Estimates, from a fitted model

For each compound: ML-estimated band gap energy [eV]; ML-estimated Debye temperature [K]
Lu0.9Nd0.1VO4, 3.71, 404
GdDy2ClO4, 5.13, 331
Cs2NaAuCl6 [I4/mmm, tetragonal], 2.02, 149
Na0.1Cs0.9IrSe2, 1.11, 192
Cu0.54Tl1.26S, 0.87, 137
CoMnW3O8, 1.49, 393
Mg0.7Mn0.3SiN2 [Pna21], 4.30, 781
KPbCl3, 3.57, 159
Rb2GeSe2.9S0.1, 2.15, 146
RbNa3WO5, 4.01, 304
B5C3N, 2.48, 1238
K3Hf2Zn3B3O13, 4.64, 369
NaSb2CuSe4 [I-42d, tetragonal], 1.12, 191
Ba3V3BiSe12, 1.06, 168
Ba0.7Sr0.3Si2, 1.25, 320
Rb3Nb0.95Yb0.05S4, 2.99, 169
Ga5As5Se12, 1.69, 191
SrAs, 0.71, 252
Co2.9Ni0.1O4, 1.46, 518
LiK2CoS2, 1.47, 263
KTiAs0.9Sb0.1Se5, 1.22, 178
CsSr2Bi3O7, 3.05, 213
Be3Bi2, 0.22, 233
Na2ZnGe2Se5.94Br0.06, 2.40, 188
Nd8Sb2S15, 2.08, 277
VNa2Cl3O11, 3.25, 290
RbZrPO5, 5.32, 454
Si0.27Ge0.73C, 2.69, 795
GeO1.8S0.2, 4.40, 378
TaLiS2O7, 4.34, 329
Mn3Bi4S9, 0.95, 203
FeBiS0.98Se0.02, 0.18, 274